Surrogate-model predictions

crystal & space group & system & functional & remark & result \\
\hline
α-quartz silicon(IV) oxide & P3221 & Te on the O site neighboring a C interstitial & ML-predicted HSE06 hybrid DFT & - & binding energy (Te_O× + C_i•• → (Te_O–C_i)••, isolated defects minus complex) 1.74 eV \\
4H-carborundum & - & H interstitial neighboring a Ni interstitial & ML-HSE06 hybrid DFT & - & binding energy (H_i• + Ni_i• → (H_i–Ni_i)••, isolated defects minus complex) -0.19 eV \\
zinc monoxide (ZnO) & - & S on the O site neighboring Si on the O site & ML-estimated HSE06 hybrid DFT & - & binding energy (Fermi energy at the valence band edge, isolated defects minus complex) 0.5 eV \\
bulk 2H-tungsten(IV) selenide & - & Ti hopping between interstitial positions, charge state 0 & surrogate HSE06 hybrid DFT & - & migration barrier 1.35 eV \\
gallium mononitride (GaN) & - & Be interstitial neighboring a Na interstitial & surrogate HSE06 hybrid DFT & shallow levels aren't counted & (+3/+1) defect level above the top of the valence band 2.89 eV \\
indium monophosphide (InP) & - & I on the P site neighboring Lu on the In site & surrogate HSE06 hybrid DFT & shallow levels aren't counted & (+2/0) defect level above the top of the valence band 1.21 eV \\
monoclinic hafnium(IV) oxide & - & Pd hopping between interstitial positions, charge state +2 & ML-HSE06 hybrid DFT & - & migration barrier 3.78 eV \\
α-aluminum(III) oxide & R-3c & N on the O site neighboring Se on the O site & ML-HSE06 hybrid DFT & - & binding energy (Fermi energy at mid-gap, isolated defects minus complex) 0.05 eV \\
elemental silicon (Si) & - & Cu interstitial neighboring a F interstitial & surrogate HSE06 hybrid DFT & - & binding energy (Cu_i• + F_i• → (Cu_i–F_i)••, isolated defects minus complex) -0.2 eV \\
zinc-blende SiGe & - & Li on the Ge site neighboring a Cu interstitial, ordered alloy structure & ML-HSE06 hybrid DFT & - & binding energy (Fermi energy at the valence band edge, isolated defects minus complex) 1.1 eV \\
HfSiO4 & I41/amd & Na on Si's site next to a vacancy of Hf & ML-HSE06 hybrid DFT & - & binding energy (Na_Si′ + v_Hf′′′′ → (Na_Si–v_Hf)′′′′′, isolated defects minus complex) 0.43 eV \\
diamond-cubic Ge & Fd-3m & Ag on Ge's site next to As on Ge's site & estimated HSE06 hybrid DFT & shallow levels aren't counted & (0/-1) defect level below the bottom of the conduction band 0.41 eV \\